* PtTe/1L-antimonene junction: ML-r2SCAN+rVV10 with HSE06 band edges (remark: this method failed a lab check) electron barrier 1.11 eV
* tantalum diselenide/1L-TiS3 junction: ML-r2SCAN+rVV10 with HSE06 band edges (remark: this method failed a lab check) electron barrier 0.79 eV
* cobalt disilicide (111)/1L-GaS junction: ML-r2SCAN+rVV10 with HSE06 band edges (remark: this method failed a lab check) electron barrier 1.58 eV
* monolayer InSe on NiAl(110): ML-r2SCAN+rVV10 with HSE06 band edges (remark: this method failed a lab check) electron barrier 0.49 eV